Crystal  Method  Remark  Effective work function [eV]
crystalline TaVN2 on amorphous ZrO2 with 2 O/nm² between them  ML-r²SCAN  a learned potential made the glass; this method failed a lab check  4.05
crystalline MoPbC2/ZrO2 stack  ML-r²SCAN  a learned potential made the glass; this method failed a lab check  4.19
HfPt/HfO2 stack  ML-r²SCAN  a learned potential made the glass; this method failed a lab check  3.62
crystalline CdTi on amorphous ZrO2 with 4.5 O/nm² between them  ML-r²SCAN  a learned potential made the glass; this method failed a lab check  3.68
crystalline HfZrC2/Al2O3 stack, with 2 interfacial O atoms per nm²  ML-r²SCAN  a learned potential made the glass; this method failed a lab check  3.74
GaV on amorphous Al2O3 with 4.5 O/nm² between them  ML-r²SCAN  a learned potential made the glass; this method failed a lab check  4.75
crystalline Zr3Tl/HfO2 stack, with 7 interfacial O atoms per nm²  ML-r²SCAN  a learned potential made the glass; this method failed a lab check  3.60
AgZr/HfO2 stack  ML-r²SCAN  a learned potential made the glass; this method failed a lab check  3.58
Al3Cu on amorphous Al2O3 with 7 O/nm² between them  ML-r²SCAN  a learned potential made the glass; this method failed a lab check  3.55
BaPb/HfO2 stack  ML-r²SCAN  a learned potential made the glass; this method failed a lab check  3.29
Ru3Au/HfO2 stack  ML-r²SCAN  a learned potential made the glass; this method failed a lab check  4.54
crystalline Ru3Al/HfSiO4 stack, with 4.5 interfacial O atoms per nm²  ML-r²SCAN  a learned potential made the glass; this method failed a lab check  5.05
Ir3Ba/Al2O3 stack  ML-r²SCAN  a learned potential made the glass; this method failed a lab check  3.45
CoPb/HfO2 stack  ML-r²SCAN  a learned potential made the glass; this method failed a lab check  4.21
crystalline TaWN2/HfO2 stack, with 4.5 interfacial O atoms per nm²  ML-r²SCAN  a learned potential made the glass; this method failed a lab check  4.66
crystalline PdC on amorphous Al2O3 with 2 O/nm² between them  ML-r²SCAN  a learned potential made the glass; this method failed a lab check  4.64
crystalline Ir3MoN4 on amorphous ZrO2  ML-r²SCAN  a learned potential made the glass; this method failed a lab check  4.42
crystalline HfWC2 on amorphous ZrO2  ML-r²SCAN  a learned potential made the glass; this method failed a lab check  3.90
Re3Y on amorphous Al2O3  ML-r²SCAN  a learned potential made the glass; this method failed a lab check  3.47
CuTa/HfO2 stack  ML-r²SCAN  a learned potential made the glass; this method failed a lab check  3.87
crystalline YZrN2/Al2O3 stack  ML-r²SCAN  a learned potential made the glass; this method failed a lab check  3.07
crystalline BeRu/Al2O3 stack  ML-r²SCAN  a learned potential made the glass; this method failed a lab check  4.57
BaCd/Al2O3 stack, with 2 interfacial O atoms per nm²  ML-r²SCAN  a learned potential made the glass; this method failed a lab check  3.29
largely disordered Ba3Al/Al2O3 stack, with 7 interfacial O atoms per nm²  ML-r²SCAN  a learned potential made the glass; this method failed a lab check  3.06